| crystal | symmetry | case | functional | remark | trap level E_t − E_v (+/0) [eV] |
|---|---|---|---|---|---|
| SrCa4O5 | C2/m | N on O's site | ML-DFT-HSE06 | further charges may be stable | 1.04 |
| CaGa4O7 | P21/m | O vacancy | ML-DD-RSH-CAM | further charges may be stable | 4.21 |
| tetragonal K₂Al₂Ag₆Se₇ | P4mm | thulium-on-potassium substitution | ML-DFT-HSE06 | further charges may be stable; 4f levels left out | 1.43 |
| Ca2TiSnSi2O10 | P-1 | Sb on Sn's site | ML-DFT-HSE06 | further charges may be stable | 3.94 |